Estimated by a model fitted to DFT

| formula | symmetry | system | functional | remark | result |
|---|---|---|---|---|---|
| θ-aluminium oxide | C2/m | nearest-neighbor Ni(i)–Li(i) pair | ML-estimated HSE06 | - | binding energy (positive if they attract) (between neutral defects) 0.51 eV |
| monoclinic ordered Hf0.5Zr0.5O2 | Pc | nearest-neighbor Ti(Zr)–Al(Zr) pair, long-range-ordered alloy | ML-predicted HSE06 | shallow levels aren't counted | transition level above valence band (-2/-3) 5.25 eV |
| fluorite-type calcium difluoride | - | migration of the Pd interstitial, +1 charge state | estimated HSE06 | - | migration barrier 1.71 eV |
| gallium mononitride | - | nearest-neighbor v(Ga)–La(Ga) pair | ML-predicted HSE06 | shallow levels aren't counted | transition level above valence band (-1/-2) 1.98 eV |
| gallium monoarsenide | - | nearest-neighbor v(As)–Cl(As) pair | surrogate HSE06 | shallow levels aren't counted | transition level above valence band (+1/0) 1.14 eV |
| monoclinic zirconium oxide | P21/c | nearest-neighbor Y(Zr)–Fe(Zr) pair | surrogate HSE06 | - | binding energy (positive if they attract) (Fe_Zr(-2) + Y_Zr(-1) → Fe_Zr–Y_Zr(-3)) -0.28 eV |
| rutile germanium oxide | - | nearest-neighbor Ta(Ge)–Sb(Ge) pair | ML-estimated HSE06 | - | binding energy (positive if they attract) (Sb_Ge(+1) + Ta_Ge(+1) + 2 e⁻ → Sb_Ge–Ta_Ge(0)) -0.22 eV |
| Si | Fd-3m | Ca migration by the vacancy mechanism, diamond-cubic, on Si's site, paired with a vacancy of Si, charge +2 | ML-predicted r2SCAN | - | migration barrier 2.42 eV |
| monoclinic hafnium dioxide | - | nearest-neighbor O(i)–Li(i) pair | ML-predicted HSE06 | shallow levels aren't counted | transition level above valence band (+1/-1) 2.12 eV |
| 4H-carborundum | P63mc | nearest-neighbor Li(i)–Mg(C) pair | estimated HSE06 | - | binding energy (positive if they attract) (Mg_C(+2) + Li_i(+1) → Mg_C–Li_i(+3)) 0.04 eV |
| cubic boron nitride | F-43m | nearest-neighbor Na(B)–C(B) pair | ML-HSE06 | shallow levels aren't counted | transition level above valence band (+1/0) 0.75 eV |
| hexagonal La2O3 | P-3m1 | Ag on La's site next to C on La's site | ML-estimated HSE06 | - | binding energy (positive if they attract) (Ag_La(-2) + C_La(+1) → Ag_La–C_La(-1)) 0.76 eV |
| zinc monoxide | - | migration of the S interstitial, -2 charge state | ML-r2SCAN | - | migration barrier 1.03 eV |
| aluminium arsenide | - | migration of the Cu(Al)–v(Al) pair, -5 charge state | ML-r2SCAN | - | migration barrier 1.71 eV |
| rutile SnO2 | P42/mnm | Si on Sn's site next to interstitial vanadium (V, which isn't a vacancy) | surrogate HSE06 | - | binding energy (positive if they attract) (Si_Sn(0) + vanadium_i(+3) → Si_Sn–vanadium_i(+3)) 1.09 eV |
| rutile TiO2 | P42/mnm | Br on O's site next to Ge on Ti's site | ML-predicted HSE06 | - | binding energy (positive if they attract) (Fermi level at mid-gap) 0.12 eV |